These calculated values have been blurred a little, so none is exact.

As for the Ga_Al–N_O pair in α-alumina (R3̄c, No. 167), the binding energy (positive if they attract) (between neutral defects) with approximate hybrid DFT (HSE06) comes out at 0.0 eV.
For the binding energy (positive if they attract) (between neutral defects) of the N_O–Sb_Sn pair in rutile tin dioxide (P4₂/mnm, No. 136), approximate hybrid DFT (HSE06) yields about 1.75 eV.
Method: approximate hybrid DFT (HSE06); property: binding energy (positive if they attract) (between neutral defects); structure: the C_Si–P_Si pair in quartz (silica) (P3₂21, No. 154); value: 1.61 eV.
Approximate hybrid DFT (HSE06) | the Ga_Si–Hᵢ pair in diamond cubic silicon | binding energy (positive if they attract) (between neutral defects) | 1.89 eV
The approximate hybrid DFT (HSE06) result for the binding energy (positive if they attract) (between neutral defects) of the As_N–V_Ga pair in wurtzite gallium nitride (P6₃mc, No. 186) (remark: As_N–v_Ga(0) can rearrange into a lower defect; As_N–v_Ga can rearrange into a lower defect) is about 3.8 eV.
If you need the binding energy (positive if they attract) (between neutral defects) for the Al_Ga–Si_Ga pair in beta-gallium oxide, approximate hybrid DFT (HSE06) gives 0.05 eV.
Within the approximate hybrid DFT (HSE06) approximation, the binding energy (positive if they attract) (between neutral defects) for As on B's site next to C on As's site in cubic BAs (F-43m) (remark: As_B–C_As(0) can rearrange into a lower defect; As_B–C_As can rearrange into a lower defect) takes the value 2.83 eV.
This section concerns the La_Al–Ti_Al pair in α-alumina (R3̄c, No. 167), whose binding energy (positive if they attract) (between neutral defects) in approximate hybrid DFT (HSE06) is about 0.7 eV.
Going by approximate hybrid DFT (HSE06), the binding energy (positive if they attract) (between neutral defects) for the N_O–V_Al pair in rhombohedral lanthanum aluminate should be about 3.89 eV.
The approximate hybrid DFT (HSE06) number for the binding energy (positive if they attract) (between neutral defects) of Cd on In's site next to Si on In's site in zinc-blende InP (F-43m) is 2.05 eV.
Approximate hybrid DFT (HSE06) puts the binding energy (positive if they attract) (between neutral defects) for the Al_B–V_B pair in hexagonal boron nitride (remark: Al_B–v_B(0) has rearranged away from the named sites; v_B can rearrange into a lower defect) at 2.15 eV.
With the approximate hybrid DFT (HSE06) functional, the binding energy (positive if they attract) (between neutral defects) for substitutional P on the C site next to substitutional vanadium on the Si site in 4H-silicon carbide works out to 2.39 eV.
